According to ML-r²SCAN + spin-orbit coupling, Ca4N2ICl (P2_12_12) has a r2SCAN+SOC band gap of 2.6 eV.

At the ML-DFT-r2SCAN level, PdGa24B7N32 (P1) shows a Poisson's coefficient ν of 0.28.